A machine-learned model estimated all of the following values to approximate the stated functional; they are not calculations or measurements. Some random noise has been added.

ML-HSE06 hybrid DFT binding energy (positive if they attract) (between neutral defects) for the Cr–As complex (Cr_i–As_Ge) in diamond-cubic germanium (Fd-3m): 0.6 eV.
Note that the ML-HSE06 hybrid DFT binding energy (positive if they attract) (between neutral defects) for the F interstitial complexed with the Li interstitial in zinc-blende SiGe (an ordered alloy) is 1.03 eV.
Note on the fluorine–rhenium complex (F_i–Re_Ge) in zincblende SiGe (ordered arrangement of the alloy atoms): pairing energy (positive means attraction) for neutral pair from neutral constituents with ML-HSE06 hybrid DFT is 1.1 eV.
As for interstitial Al bound to the vacancy-dopant cluster N4V in diamond-cubic germanium (Fd$\bar{3}$m), the attachment energy (one extra neutral interstitial joining a neutral cluster, positive if bound) with ML-HSE06 hybrid DFT comes out at 2.7 eV.
Entry for the nitrogen-niobium pair (N_i–Nb_i) in Si: ML-HSE06 hybrid DFT binding energy (positive if they attract) (between neutral defects) = 1.8 eV.
The binding energy (positive if they attract) (between neutral defects) obtained with ML-HSE06 hybrid DFT for Sc on Si's site next to interstitial C in zinc-blende SiGe (F-43m, an ordered alloy) is about 0.9 eV.
Based on ML-HSE06 hybrid DFT, the incremental interstitial binding energy for the W interstitial attached to a monovacancy with two Zn substituted in its first shell in Si-I (remark: all defects neutral) is estimated at 2.3 eV.
The ML-HSE06 hybrid DFT pairing energy (neutral pair from neutral constituents, energy released on pairing) for a vacancy–Zn defect pair (V(Ge)–Zn(i)) in diamond-cubic germanium (Fd-3m, #227) is 3.83 eV.
The ML-HSE06 hybrid DFT number for the binding energy of the complex for neutral defects (positive if bound) of a complex of B replacing Ge and Ni replacing Si (B_Ge–Ni_Si) in zinc-blende Si0.5Ge0.5 (compositionally ordered alloy) is about 0.0 eV.
